SrAuIn₂ in #63 / ML-r²SCAN / stiffness matrix element C44 32 GPa
Ti₂ScInN in #123 / ML-r²SCAN / color coordinate L* 77
Mg₇RePtPb₂ in #162 / ML-r²SCAN / stiffness matrix element C13 32 GPa
Zn₂VO₃(PO₄) in #8 / ML-HSE06 / α_el 14 Å³ per formula unit
Mg₃₀CrTiO₃₂ in #123 / ML-r2SCAN+U / gap to the next-higher conduction band in the same spin channel 0.1 eV
FeCuMo₃O₈ in #5 / ML-r2SCAN+U / DOS effective mass m*_DOS (holes) 7 m_0
InGaAs (In content 56.25%)–InAsP (P content 68.75%) heterointerface grown on GaP(001) / ML-HSE06+SOC / predicted bandgap of the second layer 0.9 eV
CoSbCr2O6 in R3 / ML-r2SCAN+U / universal anisotropy factor A_U 0.09
SrGa₂O₄ in #182 / ML-r²SCAN / density ρ 4.7 g/cc
Pb₂PtO₄ in #55 / ML-r²SCAN / ZPVE 53 meV per atom
Mn₆SnS₁₀ in #5 / ML-r2SCAN+rVV10 / cohesive energy including spin-orbit coupling 4.0 eV/atom
MgCl₂ in #141 / ML-r2SCAN+rVV10 / pressure coefficient of the band gap dE_g/dP 96 meV/GPa
YbNi6P4 in P-6m2 / ML-r²SCAN / E(lowest non-FM order) − E(FM) 0 meV per magnetic atom
SrCoSbO₅ in #15 / ML-r2SCAN+U and HSE06 / ionic part of the relative permittivity 10
Sr2CoIrSi2 in P-4m2 / ML-r²SCAN / stiffness matrix element C11 147 GPa
La4Pt3Pd in Pmm2 / ML-r²SCAN / reflectance at a wavelength of 450 nm 45 %
LaPtCuZn₂ in #119 / ML-r²SCAN / stiffness matrix element C12 79 GPa
Mg₂MnCl₆ in #12 / ML-r2SCAN+rVV10 shifted to the HSE06 gap / η_max of an ideal 0.5 μm thick solar cell (direct transitions only) 0 %
Mg₂Ge(110) [Fm3̄m] with a HfTe₂(0001) [P3̄m1] overlayer / ML-r2SCAN+rVV10 with HSE06 band edges (remark: this method failed a lab check) / Φ_Bp 0.0 eV
Mg₂PuSO₇ in #2 / ML-r²SCAN / ZPVE 81 meV per atom
In₃Ga₃Sb₂Te₆ in #146 / ML-r²SCAN / density ρ 5.4 g/cc
Ag2Zn3Sb in Cmmm / ML-r²SCAN / v_l 3.4 km s⁻¹
GaNbO₄ in #1 / ML-r2SCAN shifted to the HSE06 gap / E_onset (direct absorption, α = 10/μm) 5.2 eV
La₃RuIn₃Ge₂ in #189 / ML-r²SCAN / real part of the dielectric function at 633 nm 12